Within ML-DFT-r2SCAN, YCu$_2$Zn$_5$ intermetallic (R$\bar{3}$m, rhombohedral) is found to have an estimated electronic band gap of 0.00 eV. the aluminum rhenium oxide AlReO$_4$ (I$\bar{4}$m2, tetragonal) was studied in ML-DFT-r2SCAN, where its estimated electronic band gap equals 0.00 eV.